At the ML-r2SCAN+rVV10 level, rhombohedral Y8Zr3Sb3Te4Se6 [R-3m, no. 166] shows a reflectance at the dip of 25 %.
According to ML-r2SCAN, Ge2PtIrSb2 [Pmmm] has a reflectance at the dip of 46 %.